crystal  functional  remark  static k value
amorphous Zr0.63Si0.37O2  ML-r²SCAN  a learned potential made the glass  14.0